Estimated by a model fitted to DFT

compound; method; remark; result
silver(100) on trigonal germanium dioxide (101̄0); ML-r²SCAN+rVV10; this method failed a lab check: work of separation; interface separation energy 1.8 J/m2
Pnma Pt3Ge2(001) on P63/mmc Li3P(0001); ML-r²SCAN+rVV10; this method failed a lab check: work of separation; interface separation energy 1.17 J/m2
cadmium telluride (110) on thallium bromide (110); ML-r²SCAN+rVV10; -; interface separation energy 0.27 J/m2
aluminum arsenide (100) on tetragonal barium titanate (100); ML-r²SCAN+rVV10; -; interface separation energy 1.83 J/m2
Pm-3m TbMg(100) on P63/mcm Ti5Si3(0001); ML-r²SCAN+rVV10; -; interface separation energy 2.75 J/m2
ytterbium(110) on iridium oxide (110); ML-r²SCAN+rVV10; -; interface separation energy 3.8 J/m2
iridium monosilicide (101) on gallium arsenide (110); ML-r²SCAN+rVV10; this method failed a lab check: work of separation; interface separation energy 1.72 J/m2
Fm-3m ThGe(100) on P-31m CdAs2O6(10-10); ML-r²SCAN+rVV10; this method failed a lab check: work of separation; interface separation energy 3.54 J/m2
barium hexafluorotitanate (112̄0) on xenon(111); ML-r²SCAN+rVV10; -; interface separation energy 0.11 J/m2
Co₂AlSi₂(112̄0) on gold(110); ML-r²SCAN+rVV10; -; interface separation energy 2.61 J/m2
N-ended ditantalum nitride (112̄1) (ε-Fe2N type) covered by titanium nitride (001); ML-r²SCAN+rVV10; this method has passed no lab check, and failed one on pairs that react; work of interfacial separation per unit area 1.68 J/m2
NdZn(100) on SrSn(001); ML-r²SCAN+rVV10; -; interface separation energy 1.46 J/m2
Im-3m Na(100) on P63/mmc Dy(10-10); ML-r²SCAN+rVV10; -; interface separation energy 0.84 J/m2
P-3m1 CaI2(0001) on F-43m CuBr(110); ML-r²SCAN+rVV10; -; interface separation energy 0.17 J/m2
P63/mmc Os(0001) on Pm-3n Mo3Ga(110); ML-r²SCAN+rVV10; -; interface separation energy 5.4 J/m2
Ca(001) on SiO2(101) (α-cristobalite structure); ML-r²SCAN+rVV10; this method failed a lab check: a work of adhesion's change between two substrates; work of interfacial separation per unit area 0.56 J/m2